This document contains no calculations or measurements, only machine-learned estimates of what each named method would give. Some random noise has been added.

[ML-estimated HSE06] The interstitial trapping energy (energy before capture minus energy after, neutral charge states throughout) for a vacant site bordered by one Si in substitutional positions in Ge (Fd-3m) with an extra Ag atom between lattice sites attached is about 3.7 eV.
ML-estimated r2SCAN predicts the energy of segregation (dopant at the optimal interface site minus dopant in the semiconductor) for a single N atom replacing Si sitting between the ErSi film and the SiGe(001) surface (remark: an idealized interface) to be -4.2 eV.
In this work, the interface segregation energy (lowest-energy interface site minus semiconductor bulk site) for a single Ga atom replacing Si at the WNi4/Si(111) interface (remark: an idealized interface) at the ML-estimated r2SCAN level is about -0.35 eV.
ML-estimated HSE06 predicts the binding energy (cost of moving the two defects far apart, all species neutral) for a defect pair in monolayer WSe2 with the As-on-Se substitution next to Ru at a site normally held by W to be 1.00 eV.
Within the ML-estimated r2SCAN+rVV10 approximation, the impurity-modified work of separation for monazite-type LaPO4(010) covered first with 4.6 atoms of Mg per square nanometre and then with W(110) (remark: this method failed a lab check: a work of adhesion's change between two substrates) takes the value 1.33 J/m2.
Our ML-estimated HSE06 estimate of the defect binding energy (pair and separate parts all uncharged, positive means bound) for vanadium occupying one Ge site with the O_i defect as its nearest neighbour in germanium is about 2.0 eV.
The ML-estimated HSE06 functional places the binding energy (neutral pair relative to its separate neutral parts, positive if bound) for a single Pt atom replacing In as a nearest neighbour of substitutional Mo on the Ga site in InGaAs2 (P-4m2) at 0.6 eV.
The ML-estimated r2SCAN+rVV10 relaxed work of separation (cost per unit area of detaching the film, with the impurity on the more favourable face) for Rh(111) on KTaO3(110) (cubic perovskite structure) with a sheet density of 1.2e15 O atoms per cm² trapped beneath the film (remark: this method failed a lab check: a work of adhesion's change between two substrates) is about 0.43 J/m².
For the pairing energy (isolated neutral defects minus neutral pair, positive if bound) for a single Zr interstitial next to the Sn_Si substitutional defect in SiGe, ordered as zinc blende (the real alloy is random), the ML-estimated HSE06 value is 0.4 eV.
For the work of separation (relaxed, with the impurity staying on whichever surface gives the lower energy) of Pt(001) on scheelite-type SrMoO4(112) with C impurities at 1.2e15 cm⁻² between them (remark: this method failed a lab check: a work of adhesion's change between two substrates), ML-estimated r2SCAN+rVV10 yields about 0.65 J/m2.
The ML-estimated HSE06 number for the pairing energy (isolated neutral defects minus neutral pair, positive if bound) of an interstitial Pt atom and Hf at an interstitial site in adjacent positions in the SiGe, ordered as zinc blende (the real alloy is random) lattice is about 1.3 eV.
For the total association energy (energy released when the vacancy and all dopants come together, all species neutral) of a vacancy with one Bi and three N on neighbouring lattice sites in germanium, ML-estimated HSE06 yields 7.36 eV.
For the Zn(0001)/B-ended CuAl2-type W2B(001) boundary decorated with N at a coverage of 0.40 ML (remark: not checked against measurements), the relaxed work of adhesion expected from ML-estimated r2SCAN is about 0.7 J/m2.
Evaluating the neutral-pair binding energy for an interstitial Ag atom paired with Zn at an interstitial site at nearest-neighbour distance in zinc-blende InP with ML-estimated HSE06 gives 0.6 eV.
Our ML-estimated r2SCAN estimate of the solute segregation energy (energy with the dopant at its preferred interface site less that with it in the semiconductor) for the As_Si substitutional defect at the interface that Si(110) forms with NbB2 (remark: an idealized interface) is -1.18 eV.
In ML-estimated HSE06, the pairwise binding energy associated with the O monovacancy with F at a site normally held by O as its nearest neighbour in rhombohedral LaAlO3 (remark: all defects neutral) is -0.2 eV.
Using ML-estimated HSE06, we find that the interstitial trapping energy for the Al interstitial attached to the vacancy-centred BiV cluster in Ge (remark: all defects neutral) is 4.7 eV.
